Estimated by a model fitted to DFT

compound; space group; system; method; result
orthorhombic YF3; -; Au interstitial carrying total charge +2; ML-r2SCAN; kinetic barrier to long-range diffusion 1.71 eV
BN; F-43m; Co migration by the interstitial mechanism, zinc-blende, charge +2; ML-r2SCAN; migration barrier 1.58 eV
3C-SiC; -; In_C with a neighbouring V_C [-1]; surrogate HSE06; migration barrier 5.68 eV
SiO2; P3221; Sb_int^+1, α-quartz; ML-HSE06; migration barrier 0.6 eV
anatase TiO2; -; vacancy-mediated Ca_Ti (V_Ti partner) carrying total charge -6; ML-predicted HSE06; migration barrier 2.14 eV
HfO2; Pca21; interstitial Pd in the 0 charge state, polar orthorhombic; ML-predicted r2SCAN; migration energy 1.16 eV
MgO; Fm-3m; Cl hopping via vacancies, rock-salt, on O's site, paired with a vacancy of O, charge +3; estimated HSE06; diffusion barrier 2.14 eV
ZrO2; P21/c; interstitial Se, q = -2, monoclinic; ML-estimated r2SCAN; migration barrier 2 eV
Si2N2O; -; C(N) diffusing via V(N) in charge state 0, orthorhombic; estimated r2SCAN; diffusion barrier 4.58 eV
GeO2; -; diffusing H interstitials carrying total charge -1, α-quartz; ML-predicted r2SCAN; hopping barrier for long-range diffusion 0.59 eV
AlN; -; interstitially diffusing Fe carrying total charge +1, wurtzite; ML-estimated r2SCAN; rate-limiting migration barrier 1.21 eV
GaSb; F-43m; Pt migration by the interstitial mechanism, zinc-blende, charge 0; estimated r2SCAN; diffusion barrier 0.51 eV
bcc Nb; -; Mg_Nb-V_Nb pair; ML-predicted r2SCAN; hopping barrier for long-range diffusion 0.9 eV
rutile SnO2; -; diffusing Ge interstitials in charge state +4; ML-r2SCAN; activation energy for migration 0.44 eV
WS2; -; interstitial Cl atoms in the -1 charge state, bulk 2H; ML-predicted r2SCAN; diffusion barrier 1 eV
C; Fd-3m; vacancy-mediated Al diffusion, diamond-cubic, on C's site, paired with a vacancy of C, charge +1; surrogate r2SCAN; activation energy for migration 8.53 eV
BeO; P63mc; interstitially diffusing S in the 0 charge state, wurtzite; ML-r2SCAN; activation energy for migration 1.47 eV
Si; -; interstitially diffusing Cu in charge state -1, diamond-cubic; estimated r2SCAN; diffusion barrier 0.43 eV
SnO; -; interstitially diffusing La in charge state +3, tetragonal; ML-r2SCAN; migration enthalpy 1.06 eV
ZnS; F-43m; Mo migration by the interstitial mechanism, zinc-blende, charge +3; ML-estimated r2SCAN; rate-limiting migration barrier 1.36 eV
bixbyite Y2O3; -; B interstitial carrying total charge +1; ML-estimated r2SCAN; rate-limiting migration barrier 1.55 eV
TiC; -; Ru on the Ti site paired with a Ti vacancy, rock-salt; ML-r2SCAN; migration barrier 5.08 eV
CaF2; Fm-3m; Cu(i) carrying total charge 0, fluorite-type; surrogate r2SCAN; migration energy 1.07 eV
ZnTe; F-43m; W on interstitial sites in the +6 charge state, zinc-blende; ML-r2SCAN; rate-limiting migration barrier 2.01 eV